Approximate values: calculated results with some random noise added.

Using approximate HSE06 hybrid DFT, we find that the binding energy of the complex for neutral pair from neutral constituents (isolated defects minus complex) for Si on Zr's site next to Y on Zr's site in monoclinic ZrO2 (P21/c) is about 0.27 eV.
We consider Y on Hf's site next to a vacancy of O in HfO2 (Pca21), for which the approximate HSE06 hybrid DFT binding energy of the complex for neutral pair from neutral constituents (isolated defects minus complex) is about 4.1 eV.
The approximate HSE06 hybrid DFT data give the binding energy of the complex for neutral pair from neutral constituents (isolated defects minus complex) for Cl_O–C_O in β-Ga2O3 as about 0.9 eV.
In approximate HSE06 hybrid DFT, the binding energy of the complex for neutral pair from neutral constituents (isolated defects minus complex) associated with Sn on Si's site next to interstitial F in α-quartz SiO2 (P3221) (remark: Sn_Si–F_i can rearrange into a lower defect; F_i can rearrange into a lower defect) is 0.73 eV.
